Formula  Space group  System  Functional  Remark  Result
Te7Si5As6Se  P-4m2  -  ML-r²SCAN  -  predicted electronic band gap 0.4 eV
non-crystalline Ge0.43As0.24Sb0.33  -  -  ML-r2SCAN+rVV10  a learned potential made the glass  Young's modulus 46 GPa
Ga7O8  Fm-3m, cubic  -  ML-r2SCAN+U+rVV10  -  shear modulus of elasticity 44 GPa
Cu(Ca) alloy at 600 K  -  -  ML-r²SCAN  -  ΔG_seg at grain boundaries -1.4 eV
MnFeSb6Pt6Rh2  Pmm2, orthorhombic  -  ML-r²SCAN  -  E_f -0.4 eV per atom
Sr3Sc4V2Ga4O17  P-1  (10-2) surface  ML-r2SCAN+U  -  ionization potential (IP) 3.3 eV
Mg24Zn4PdV3O32  Immm, orthorhombic  -  ML-r2SCAN+U  -  effective mass of electrons 4 m0
a-TiO2 on top of AlGaAs2  -  -  ML-r2SCAN with hybrid band edges  a learned potential made the glass; this method failed a lab check  conduction band offset (CBO, barrier for electrons) -0.2 eV
Ir6BP  R-3, rhombohedral  -  ML-r²SCAN  -  plasma frequency 3.8 eV
amorphous Te72Hf16W12 oxide  -  -  ML-r2SCAN with HSE06's shift  a learned potential made the glass; this method failed a lab check  predicted band gap energy by the Tauc method 3.6 eV
NbC(100)/GaSe monolayer contact  -  -  ML-r2SCAN+rVV10 with HSE06 band edges  this method failed a lab check  barrier height Φ_Bn 0.4 eV
Mg6Si6As2PN9  P-1, triclinic  -  ML-r2SCANh  -  static dielectric constant ε_0 9
Ga2O  Pca21  -  ML-r²SCAN  -  plasma frequency 3.2 eV
LaY2Se3  P-3m1, trigonal  -  ML-r²SCAN  -  room-temperature resistivity 40 μΩ-cm
C16H18S2  P-1, triclinic  -  ML-HSE06  -  predicted electronic band gap 3.6 eV
PdAs2 contact to Si(100)  -  -  ML-r2SCAN with HSE06 band edges  this method failed a lab check  barrier height Φ_Bn 0.6 eV
Y(0001)–NbO(110) (niobium monoxide type) interface  -  -  ML-r2SCAN+rVV10  this method failed a lab check  work of interfacial separation per unit area 3.2 J/m^2
Ba2ZnH6F12  P-3m1, trigonal  (01-16)-oriented surface, from the bulk band edges  ML-r²SCAN  -  ionization potential (IP) 8.9 eV
Li6La2Zn5TeSe10  I-4m2, tetragonal  -  ML-DD-r2SCANH with spin-orbit coupling  -  predicted electronic band gap 2.6 eV
a-Cu0.83Y0.17  -  -  ML-r²SCAN  a learned potential made the glass  ρ 7.6 g cm⁻³
CdS  F-43m, cubic  (110)-oriented surface, from the bulk band edges  ML-r²SCAN  -  ionization potential (IP) 6.3 eV
Mo(111)/Bi2Te3 monolayer contact  -  -  ML-r2SCAN+rVV10  -  W_ad (unrelaxed) 2.9 J/m^2
Sc6As2PSe3  C2/m  (171) surface  ML-RPBE  -  DFT (RPBE) adsorption energy for H* 0.3 eV
monolayer MoTe2 on Td-WTe2  -  -  ML-r2SCAN+rVV10  -  W_ad (unrelaxed) 0.3 J/m^2